Output of a DFT surrogate (not calculations).

Within ML-r2SCAN+rVV10, a LaSF(001) (P4/nmm)/BaHI(001) (P4/nmm) stack is found to have an interfacial dipole of 0.12 eV.
an Al₂O₃(01-12) (R-3c)/Pb₂ZrTiO₆(100) (I4mm) [perovskite (110)] stack was studied in ML-r2SCAN+rVV10, where its interfacial dipole equals 0.51 eV.